Learned estimates of DFT results for possibly hypothetical materials

When MgTaVPt3Ge3 (space group Cm, #8) is calculated with ML-DD-RSH-CAM with spin-orbit coupling, the predicted electronic band gap is 0.89 eV.

When the NbTe2 homobilayer is calculated with ML-r2SCAN+rVV10 (remark: this method failed a lab check), the work of adhesion is 0.452 J/m².

When a-Zn0.55Ge0.4Si0.05Ox is calculated with ML-DFT-r2SCAN (remark: a learned potential made the glass), the static dielectric constant is 10.3.

We ran ML-r2SCAN+rVV10 with HSE06 band edges on Y(0001) on Si3N4(0001) (α-silicon nitride structure) and found that its φBn is 3.36 eV.